{"compound": "Al0.375Ga0.625As0.6875P0.3125/GaAs on Zn0.625Mg0.375Se(001)", "method": "ML-HSE06+SOC", "remark": "this method failed a lab check", "barrier height for electrons going from Al₀.₃₇₅Ga₀.₆₂₅As₀.₆₈₇₅P₀.₃₁₂₅ to GaAs [eV]": -0.33}